Surrogate-model predictions

[ML-predicted HSE06] monoclinic HfO2, complex of an interstitial F atom and an interstitial Cu atom at nearest-neighbour separation: binding energy (positive if they attract) (Cu_i(+2) + F_i(0) → Cu_i–F_i(+2)) = 0.57 eV